Pt3GeO4 [P1]
functional: ML-DD-r2SCANH with spin-orbit coupling
estimated band gap: 0.6 eV

Sn10Te3 [P-1]
functional: ML-HSE06
estimated band gap: 0.0 eV

ordered Al0.25Ga0.75Sb0.5P0.5 [R32]
functional: ML-HSEsol
estimated band gap: 1.0 eV

Cs8Co3MnW2Nb2N14 [P1]
functional: ML-HSE06
estimated band gap: 1.8 eV

Ag5VO4F2 [Amm2]
functional: ML-HSE06
estimated band gap: 2.1 eV

K3Al2As3O12 [Ia-3d]
functional: ML-HSE06
estimated band gap: 5.3 eV

Gd2SeS2 [P-3m1]
functional: ML-HSE06
estimated band gap: 2.8 eV

TlZn3F7 [C2/m]
functional: ML-HSE06
estimated band gap: 5.4 eV

ScGaB2S6 [R3m]
functional: ML-HSE06+D3
estimated band gap: 2.2 eV

PrCoB4 [I4/mmm]
functional: ML-HSE06
remark: 4f levels left out
estimated band gap: 0.0 eV

CaS2C8 [Ima2]
functional: ML-HSE06
estimated band gap: 0.4 eV

Sr7Ca3Si7P16 [C2/c]
functional: ML-HSE06+D3
estimated band gap: 1.7 eV

Ba6Sr6MnSiO24 [P43]
functional: ML-HSE06
estimated band gap: 2.9 eV

TlAl7P8O32 [P2]
functional: ML-HSE06+D3
estimated band gap: 4.7 eV

Ag8ThSi6O18 [R-3m]
functional: ML-HSE06
estimated band gap: 2.7 eV

LaSc3Se6 [C2/m]
functional: ML-HSE06
estimated band gap: 1.7 eV